compound	space group	theory	elastic constant (C66) [GPa]
Sr4ScCo3	Pmmm	ML-r2SCAN	14.5
CuSH	P21, No. 4	ML-r2SCAN	15.9